Read every value below as a machine-learned estimate of what the stated method would give, not as a calculation or measurement. Some random noise has been added.

The ML-estimated r2SCAN result for the work of separation after relaxation of the Al3Sc(111)/B-ended VB2(0001) (aluminium diboride structure) stack with 5.2e14 atoms/cm² of B between the layers (remark: not checked against measurements) is 2.29 J/m².
Question: For a single Ba atom replacing Be with the Ga_Be substitutional defect as its nearest neighbour in BeO (P63mc), what is the neutral-state binding energy in ML-estimated HSE06? Answer: 0.8 eV.
For the defect-pair binding energy of a complex of Te on the As sublattice and the V_Al defect at nearest-neighbour separation in zinc-blende AlAs (remark: all defects neutral), ML-estimated HSE06 yields 2.6 eV.
If you need the dopant segregation energy (best interface site relative to the semiconductor interior, negative if the interface is preferred) for a substitutional Se atom at the interface between Y5Ge3 and Ge(111) (remark: an idealized interface), ML-estimated r2SCAN gives -3.4 eV.
Based on ML-estimated r2SCAN, the interfacial work of separation for Sc(0001) on TaN-ended TaN(0001) (ε-TaN structure) with F impurities at 4.3e14 cm⁻² where the two meet (remark: not checked against measurements) is estimated at 4.1 J/m².
At the ML-estimated r2SCAN level, the interface segregation energy for a substitutional Ge atom sitting between the YTe film and the Si(111) surface (remark: an idealized interface) is -0.29 eV.
Modelling CeO2(111) (fluorite structure) coated with In(101), with a sheet density of 3.4e14 B atoms per cm² at the boundary (remark: not checked against measurements) with ML-estimated r2SCAN, one finds that the relaxed adhesion energy (work per area to split the interface, minimized over which surface keeps the impurity) is about 0.68 J/m².
Turning to As on the N sublattice and the H_N substitutional defect on neighbouring sites in cubic BN, the ML-estimated HSE06 pairing energy (isolated neutral defects minus neutral pair, positive if bound) amounts to 1.4 eV.
The ML-estimated HSE06 result for the neutral-state binding energy of substitutional F on the As site and one Sc atom in place of a host Ga atom in adjacent positions in the In0.5Ga0.5As, with In and Ga in alternate (001) planes (the real alloy is mostly random) lattice is 1.1 eV.
This section concerns one O atom in an interstitial position at the interface that Si(110) forms with Er (hcp) (remark: an idealized interface), whose interfacial segregation energy in ML-estimated r2SCAN is -3.2 eV.
If ML-estimated r2SCAN is used for an interstitial Fe atom sitting between the Ta5Si3 film and the SiGe(001) surface (remark: an idealized interface), the resulting interface segregation energy is -3.07 eV.
For the Pd-on-Sn substitution and Br substituting for O side by side in litharge-type SnO, ML-estimated HSE06 gives the neutral complex binding energy as 2.4 eV.
